Properties predicted by machine learning for materials that may not exist (not first-principles results).

compound & space group & functional & ε$_2$ at 0.75 eV excluding the intraband (Drude) term \\
\hline
AlRhPdSn & P$\bar{3}$m1, No. 164 & ML-r²SCAN & 22.9 \\
Au$_3$Si$_2$ & Fdd2, No. 43 & ML-r²SCAN & 44.5 \\
CaAu$_{11}$Al & C2/m, No. 12 & ML-r²SCAN & 65 \\
La$_{21}$Y$_7$Mg$_{28}$V$_5$Mo$_3$ & C2, No. 5 & ML-r²SCAN & 62 \\
ScMgO3 & R-3c & ML-r2SCAN+U & 9.5 \\
PdInAl$_3$ & C2/m, No. 12 & ML-r²SCAN & 72 \\
ZrBi & P6$_3$/mmc, No. 194 & ML-r²SCAN & 33.0 \\
RhPdPtGe & F-43m & ML-r²SCAN & 41.7 \\